- MnCo4GeO8 [P21/m], at 300 K: ML-r2SCAN+U lattice contribution to thermal conductivity in the isotopically pure limit 16.2 W/(m·K)